Properties predicted by machine learning for known or invented materials (not simulated directly):

Q: What does ML-r²SCAN give for Cs4GeS4 (P42/nmc)?
A: The first-moment Debye temperature is 252 K.

Task: estimate the ML-r²SCAN result for Ti3In2S2 (R-3m).
Answer: first-moment Debye temperature 401 K

Q: What does ML-r2SCAN+U give for YbCrTeO6 (P-31c)?
A: The first-moment Debye temperature is 745 K.

Q: What does ML-r²SCAN give for hafnium copper carbide (HfCuC2) (P4/nmm)?
A: The first-moment Debye temperature is 713 K.